Approximate values: calculated results with some random noise added.

For the unrelaxed separation energy per unit area of the 1L-PtS₂/PtTe interface, approximate r2SCAN+rVV10 yields 0.06 J m-2.
The approximate r2SCAN result for the unrelaxed interfacial separation energy per unit area of largely disordered LuZr/a-HfSiO₄, interfacial oxygen 2 nm⁻² (remark: a learned potential made the glass) is 3.7 J m-2.
Checked the approximate r2SCAN unrelaxed interfacial separation energy per unit area for crystalline TaN on amorphous ZrO2 with 7 O/nm² between them (remark: a learned potential made the glass) and got 3.5 J m-2.
Evaluating the unrelaxed interfacial separation energy per unit area for crystalline V3Al on amorphous HfSiO4 with 4.5 O/nm² between them (remark: a learned potential made the glass) with approximate r2SCAN gives 1.8 J m-2.
The unrelaxed interfacial separation energy per unit area obtained with approximate r2SCAN for crystalline W₃Ta/a-Al₂O₃, interfacial oxygen 4.5 nm⁻² (remark: a learned potential made the glass) is 2.12 J m-2.
Method: approximate r2SCAN+rVV10; property: unrelaxed separation energy per unit area; structure: the 1L-PtSe₂/NbS₂ interface; value: 0.10 J m-2.
For a system consisting of monolayer PtSe2 on RuAl(110) (remark: the sheet didn't stay whole), the approximate r2SCAN+rVV10 unrelaxed separation energy per unit area is about 1.52 J m-2.
The approximate r2SCAN unrelaxed interfacial separation energy per unit area for crystalline CuW on amorphous HfSiO4 (remark: a learned potential made the glass) is about 1.97 J m-2.
The approximate r2SCAN functional places the unrelaxed interfacial separation energy per unit area for Ru₃Ti/a-ZrO₂ (remark: a learned potential made the glass) at about 2.42 J m-2.
Modelling Zr₃Mg/a-ZrO₂ (remark: a learned potential made the glass) with approximate r2SCAN, one finds that the unrelaxed interfacial separation energy per unit area is 3.51 J m-2.
Going by approximate r2SCAN+rVV10, the unrelaxed separation energy per unit area for the 1L-WS₂/Hf (0001) interface should be about 2.49 J m-2.
For crystalline MoRh/a-HfO₂, interfacial oxygen 2 nm⁻² (remark: a learned potential made the glass), the unrelaxed interfacial separation energy per unit area expected from approximate r2SCAN is about 3.2 J m-2.
With exchange and correlation described by approximate r2SCAN+rVV10, the unrelaxed separation energy per unit area for the 1L-PtSe₂/PdBi₂ interface is about 0.8 J m-2.
System: the 1L-α-In₂Se₃ (octahedral In down)/Pd (110) interface; functional: approximate r2SCAN+rVV10; unrelaxed separation energy per unit area: 1.80 J m-2.
For a system consisting of the 1L-SnSe/TaN (110) interface (remark: the sheet didn't stay whole), the approximate r2SCAN+rVV10 unrelaxed separation energy per unit area is 3.56 J m-2.
In the approximate r2SCAN description of NiW/a-Al₂O₃ (remark: a learned potential made the glass), the unrelaxed interfacial separation energy per unit area is 1.70 J m-2.
